Machine-learning estimates, not calculations

4H-SiC, As on the C site paired with a C vacancy in the -2 charge state
functional: estimated r2SCAN
activation energy for migration: 3.32 eV